* Mg6SnO8 (space group Fm-3m), interstitial O: ML-HSE06 (remark: further charges may be stable) (0/−1) level relative to the valence band maximum 4.14 eV